Machine-learned estimates follow: all values approximate what the named method would give, and none is a calculation or measurement. Some random noise has been added.

For a substitutional C atom adjacent to Pt in an interstitial position (C_Si–Pt_i) in diamond cubic silicon (Fd-3m), the association energy (neutral pair from neutral constituents, energy cost of separating the pair) at the ML-HSE level of theory is about 0.4 eV.
Question: For one carbon atom in an interstitial position added to the S2V complex in diamond cubic Si (remark: all defects neutral), what is the stepwise interstitial binding energy in ML-HSE? Answer: 2.3 eV.
The table lists the ML-HSE binding energy of the complex (positive if bound) for neutral defects for F on Si's site next to vanadium on Si's site in zinc-blende SiGe (F-43m, an ordered alloy) as about 0.60 eV.
Density functional theory with ML-HSE puts the binding energy Eb (neutral pair from neutral constituents, positive = bound) for a pair made of a substitutional Fe dopant and a substitutional Be dopant in Si at about 0.8 eV.
Evaluating the binding energy (positive if they attract) (between neutral defects) for a pair made of interstitial F and an Al-for-Ge substitution (Fᵢ–Al_Ge) in zinc-blende SiGe (ordered alloy structure) with ML-HSE gives 1.25 eV.
The ML-HSE data give the pair binding energy (neutral pair from neutral constituents, isolated defects minus complex) for the Hf_Ge-Fe_i complex in α-Ge as about 1.1 eV.
This section concerns Y on Si's site next to interstitial W in zinc-blende SiGe (F-43m, an ordered alloy), whose pairing energy for neutral defects (energy cost of separating the pair) in ML-HSE is 2.4 eV.
For reference, the ML-HSE pairing energy (neutral pair from neutral constituents, energy cost of separating the pair) for Ag on Si's site next to Bi on Si's site in diamond cubic Si (Fd-3m) is about 1.3 eV.
For the complex formed by a substitutional F impurity at the Si site and Cu at an interstitial site (F_Si–Cu_i) in zinc-blende SiGe (alloy in an ordered configuration), the ML-HSE E_bind for neutral pair from neutral constituents (energy cost of separating the pair) is about 2.1 eV.
Applied to a complex of an interstitial ruthenium atom and a substitutional vanadium atom in diamond-cubic Ge (Fd-3m), ML-HSE gives the binding energy of the complex (neutral defects, > 0 is attractive) as about 1.40 eV.
If ML-HSE is used for a defect pair of a silver interstitial defect and a cadmium dopant on a germanium site (Ag_{i}–Cd_{Ge}) in zinc blende Si0.5Ge0.5 (F-43m, no. 216, chemically ordered alloy), the resulting binding energy (positive if they attract) (between neutral defects) is about 1.9 eV.
We report the ML-HSE binding energy for neutral pair from neutral constituents (positive if bound) for an interstitial Fe atom paired with substitutional Br in diamond-cubic Ge as 1.74 eV.
Using ML-HSE, we find that the complex binding energy for neutral pair from neutral constituents (energy cost of separating the pair) for interstitial palladium adjacent to interstitial zinc in zinc-blende Si0.5Ge0.5 (ordered alloy) is 1.2 eV.
If you need the association energy (neutral defects, positive if bound) for a substitutional Ga impurity at the Si site adjacent to a substitutional Y impurity at the Ge site in zinc blende Si$_{0.5}$Ge$_{0.5}$ (F$\bar{4}$3m, cubic, an ordered alloy), ML-HSE gives 0.9 eV.
For reference, the ML-HSE pair binding energy (neutral pair from neutral constituents, > 0 is attractive) for the Nb–Cu complex (Nb_{i}–Cu_{i}) in zinc-blende Si0.5Ge0.5 (ordered alloy) is 0.9 eV.
Using ML-HSE, we find that the binding energy Eb for neutral defects (positive if bound) for the Be_{Ge}–Cd_{Ge} pair in zinc-blende SiGe (ordered arrangement of the alloy atoms) is 0.5 eV.
Turning to the Ta_i defect held at a vacancy decorated with four P on adjacent substitutional sites in diamond cubic silicon (remark: all defects neutral), the ML-HSE stepwise interstitial binding energy amounts to 1.7 eV.
The ML-HSE result for the total binding energy (energy released on assembling the neutral cluster from isolated neutral defects) of the dopant-decorated vacancy Se3SiV in α-Ge is 6.5 eV.
